Estimated by a model fitted to DFT

1. cuprite Cu2O, Na incorporated on the Cu sublattice neighboring Ta incorporated on the Cu sublattice: ML-HSE06 E_b for (Na_Cu–Ta_Cu)[2+] formed from Na_Cu[0] + Ta_Cu[2+] (positive = bound) 0.26 eV
2. cubic Y2O3 (No. 206), C incorporated on the O sublattice neighboring Zn incorporated on the Y sublattice: ML-HSE06 E_b for neutral defects (positive = bound) 3.94 eV
3. alpha-Al2O3 (R-3c), As on O's site next to C on Al's site: surrogate HSE06 E_b for (As_O–C_Al)[4+] formed from As_O[3+] + C_Al[+] (positive = bound) 2.49 eV
4. MgO, Be incorporated on the Mg sublattice neighboring Ti incorporated on the Mg sublattice: ML-predicted HSE06 E_b for E_F at the CBM (positive = bound) 0.48 eV
5. β-Si3N4 (No. 176), Be incorporated on the Si sublattice neighboring O in an interstitial position: ML-predicted HSE06 E_b for (Be_Si–O_i)[4−] formed from Be_Si[2−] + O_i[2−] (positive = bound) -1.53 eV
6. ZnO, As incorporated on the O sublattice neighboring Sb incorporated on the Zn sublattice: ML-estimated HSE06 E_b for (As_O–Sb_Zn)[2+] formed from As_O[0] + Sb_Zn[2+] (positive = bound) 2.05 eV
7. Si, substitutional Be impurity neighboring Cl in an interstitial position: estimated HSE06 E_b for E_F at the VBM (positive = bound) 1.55 eV
8. 4H-SiC, Mo incorporated on the C sublattice neighboring a Si self-interstitial: estimated HSE06 E_b for (Mo_C–Si_i)[0] formed from Mo_C[0] + Si_i[0] (positive = bound) 2.04 eV
9. monoclinic Ga2O3, Y incorporated on the Ga sublattice neighboring Cr in an interstitial position: ML-estimated HSE06 E_b for (Y_Ga–Cr_i)[+] formed from Y_Ga[0] + Cr_i[+] (positive = bound) 0.1 eV
10. AlN, B incorporated on the Al sublattice neighboring P incorporated on the Al sublattice: estimated HSE06 E_b for (B_Al–P_Al)[2−] formed from B_Al[0] + P_Al[2−] (positive = bound) 0.77 eV
11. GaN, Cd incorporated on the Ga sublattice neighboring Ta incorporated on the Ga sublattice: estimated HSE06 E_b for E_F at the CBM (positive = bound) 0.47 eV
12. 2H-MoS2, N incorporated on the S sublattice neighboring Y incorporated on the Mo sublattice: ML-HSE06 E_b for neutral defects (positive = bound) 0.78 eV
13. C (Fd-3m), interstitial C next to interstitial Cr: ML-HSE06 E_b for (C_i–Cr_i)[−] formed from C_i[−] + Cr_i[0] (positive = bound) 5.62 eV
14. 2H-WSe2, Ba incorporated on the W sublattice neighboring Fe incorporated on the W sublattice: ML-predicted HSE06 E_b for (Ba_W–Fe_W)[−] formed from Ba_W[−] + Fe_W[0] (positive = bound) 0.5 eV
15. diamond-cubic Ge (Fd-3m), In on Ge's site next to Si on Ge's site: surrogate HSE06 E_b for (In_Ge–Si_Ge)[−] formed from In_Ge[−] + Si_Ge[0] (positive = bound) 0 eV
16. alpha-quartz SiO2, Al incorporated on the Si sublattice neighboring Y incorporated on the Si sublattice: surrogate HSE06 E_b for (Al_Si–Y_Si)[−] formed from Al_Si[−] + Y_Si[0] (positive = bound) 0.6 eV
17. AlAs, P incorporated on the As sublattice neighboring W incorporated on the Al sublattice: ML-HSE06 E_b for (P_As–W_Al)[+] formed from P_As[0] + W_Al[+] (positive = bound) 0.3 eV
18. bixbyite In2O3 (No. 206), Sc incorporated on the In sublattice neighboring Cr in an interstitial position: estimated HSE06 E_b for (Sc_In–Cr_i)[3+] formed from Sc_In[0] + Cr_i[3+] (positive = bound) 0.28 eV
19. monoclinic ZrO2 (No. 14), Sc incorporated on the Zr sublattice neighboring vanadium in an interstitial position: estimated HSE06 E_b for (Sc_Zr–vanadium_i)[3+] formed from Sc_Zr[0] + vanadium_i[3+] (positive = bound) 0.51 eV
20. α-quartz GeO2 (P3121), B on Ge's site next to Sc on Ge's site: ML-HSE06 E_b for (B_Ge–Sc_Ge)[−] formed from B_Ge[−] + Sc_Ge[0] (positive = bound) 1.04 eV
21. zinc-blende ZnSe (F-43m), Cl on Se's site next to Mn on Zn's site: surrogate HSE06 E_b for neutral defects (positive = bound) 1.38 eV
22. hexagonal BN, K incorporated on the B sublattice neighboring O incorporated on the N sublattice: ML-estimated HSE06 E_b for (K_B–O_N)[0] formed from K_B[−] + O_N[+] (positive = bound) 4.04 eV
23. α-BeO, Ga incorporated on the Be sublattice neighboring Li in an interstitial position: ML-HSE06 E_b for E_F at the VBM (positive = bound) -0.87 eV
24. InGaZnO4 (No. 10), Mg incorporated on the In sublattice neighboring O on the Zn site, ordered alloy structure: ML-estimated HSE06 E_b for neutral defects (positive = bound) 1.73 eV